Machine-learning estimates, not calculations

We ran ML-HSE06 on Zn-site W with an adjacent Zn vacancy [0] in ZnTe (zinc-blende) and found that its activation energy for migration is 1.86 eV.

When a complex of Mg at a Ca site and an extra, interstitial Li atom in CaF2 (Fm-3m) is calculated with ML-HSE06, the binding energy associated with Mg_Ca(0) + Li_i(-1) → Mg_Ca–Li_i(-1) is 0.72 eV.

When Nb on Zr's site next to Ta on Zr's site in monoclinic ZrO2 (P21/c) is calculated with surrogate HSE06, the binding energy for Nb_Zr(+1) + Ta_Zr(+1) → Nb_Zr–Ta_Zr(+2) is -0.1 eV.

When a Sr atom occupying a Hf site next to an extra, interstitial Cr atom in polar orthorhombic HfO2 is calculated with estimated HSE06 (remark: shallow levels aren't counted), the position of the -1/-2 level above the VBM is 4.21 eV.

We ran ML-predicted HSE06 on a nearest-neighbor pair of an extra, interstitial sodium atom and substitutional antimony on the silicon sublattice in α-quartz SiO2 (P3221) and found that its binding energy for Sb_Si(+1) + Na_i(+1) → Sb_Si–Na_i(+2) is -1.1 eV.

When Zr on interstitial sites in charge state +4 in Si2N2O (orthorhombic) is calculated with ML-estimated r2SCAN, the migration barrier is 1.46 eV.

When Sr on In's site next to interstitial F in bixbyite In2O3 is calculated with ML-estimated HSE06, the energy lowering upon pairing, Sr_In(-1) + F_i(-1) → Sr_In–F_i(-2) is 0.11 eV.

When the Ge_In-V_P complex in zinc-blende InP is calculated with surrogate HSE06 (remark: shallow levels aren't counted), the transition level for +2/0 relative to the VBM is 0.75 eV.

When P on the N sublattice as a nearest neighbour of Y at a site normally held by Ga in wurtzite GaN (P63mc) is calculated with ML-predicted HSE06, the pair binding energy (P_N(+1) + Y_Ga(0) → P_N–Y_Ga(+1)) is -0.18 eV.

When the nearest-neighbour configuration of Cl at an interstitial site and Pd on the Si sublattice in diamond cubic Si is calculated with surrogate HSE06, the binding energy for all-neutral constituents is 1.47 eV.

We ran ML-estimated HSE06 on the P_Y-V_O complex in bixbyite Y2O3 (remark: shallow levels aren't counted) and found that its +2/+1 thermodynamic level (from VBM) is 3.49 eV.

We ran ML-HSE06 on the La_Zn substitutional defect paired with substitutional Si on the Zn site at nearest-neighbour distance in wurtzite ZnO (P63mc) and found that its binding energy (positive if they attract) (La_Zn(+1) + Si_Zn(+2) → La_Zn–Si_Zn(+3)) is -0.81 eV.

When interstitial Fe as a nearest neighbour of In at an interstitial site in InGaZnO4 (P2/m) (an ordered alloy) is calculated with ML-estimated HSE06 (remark: shallow levels aren't counted), the thermodynamic charge transition level (+4/+3) from the valence band is 1.51 eV.

When substitutional As on the P sublattice next to a Hf atom occupying a Ga site in zinc-blende GaP is calculated with surrogate HSE06, the energy released by the reaction As_P(0) + Hf_Ga(+1) → As_P–Hf_Ga(+1) is -0.01 eV.

We ran ML-estimated HSE06 on the nearest-neighbour pair of the As_Sc substitutional defect and an interstitial N atom in cubic Sc2O3 (Ia-3) and found that its association energy for As_Sc(+2) + N_i(+1) → As_Sc–N_i(+3) is 0.43 eV.

When the Zr-on-Si substitution paired with a single Mg atom replacing Si at nearest-neighbour distance in β-Si3N4 is calculated with surrogate HSE06 (remark: shallow levels aren't counted), the CBM-referenced depth of ε(+1/0) is 5.62 eV.

When diffusing Co interstitials with charge 0 in rhombohedral LaAlO3 is calculated with surrogate HSE06, the long-range migration barrier is 1.39 eV.

We ran ML-HSE06 on the 1NN complex of Mg on the Si sublattice with the Cl-on-Si substitution in 4H-SiC and found that its binding energy (positive if they attract) (Cl_Si(+2) + Mg_Si(-2) → Cl_Si–Mg_Si(0)) is 2.28 eV.

We ran surrogate HSE06 on Li on W's site next to Sc on W's site in bulk 2H-WSe2 (remark: shallow levels aren't counted) and found that its E(-1/-2) − E_VBM is 0.85 eV.

We ran ML-predicted HSE06 on the Cu_i-Na_i complex in α-Al2O3 (remark: shallow levels aren't counted) and found that its thermodynamic charge transition level (+3/+2) from the valence band is 2.35 eV.

We ran ML-estimated HSE06 on a single H interstitial next to La at a site normally held by Sn in litharge-type SnO (remark: shallow levels aren't counted) and found that its (+2/0) level measured from the valence band maximum is 0.12 eV.

We ran ML-HSE06 on an In atom occupying an Al site next to an O_N substitution in wurtzite AlN and found that its association energy for In_Al(0) + O_N(-1) → In_Al–O_N(-1) is 1.22 eV.

When interstitial Na next to interstitial vanadium (V, which isn't a vacancy) in hexagonal La2O3 (P-3m1) is calculated with estimated HSE06 (remark: shallow levels aren't counted), the (+2/+3) charge transition level above the VBM is 3.14 eV.

When the Mo_Cu-N_O pair in cuprite Cu2O is calculated with ML-predicted HSE06, the binding energy at E_F = mid-gap is 1.02 eV.

When the nearest-neighbour configuration of the F_O substitutional defect and substitutional O on the Hf site in Hf0.5Zr0.5O2 in hafnia's polar orthorhombic form, with Hf and Zr in alternate (001) planes is calculated with ML-estimated HSE06 (remark: shallow levels aren't counted), the transition level above valence band (+1/0) is 2.94 eV.

When Ge on C's site next to interstitial Cr in diamond (C) is calculated with ML-HSE06 (remark: shallow levels aren't counted), the ε(+1/0) referenced to the valence band edge is 3.57 eV.

When the nearest-neighbour pair of the P_B substitutional defect and substitutional O on the N site in h-BN is calculated with ML-HSE06, the binding energy of the pair in charge state -1 is 4.11 eV.

When Al on Ga's site next to Li on Ga's site in zinc-blende GaAs is calculated with ML-predicted HSE06, the charge-neutral pair binding energy is 0.02 eV.

We ran ML-estimated HSE06 on Ta occupying one Sn site and the Zr-on-Sn substitution side by side in rutile SnO2 and found that its complex binding energy with E_F at the valence band's top is 0.01 eV.

When Hf on Be's site next to a vacancy of Be in wurtzite BeO is calculated with estimated HSE06, the neutral binding energy is 12.37 eV.

When migration of interstitial Hf in LiTaO3 (R3c) (rhombohedral, charge +2) is calculated with ML-r2SCAN, the migration barrier is 2.24 eV.

We ran surrogate r2SCAN on Cl on interstitial sites carrying total charge +1 in bulk 2H-MoS2 and found that its migration barrier is 0.74 eV.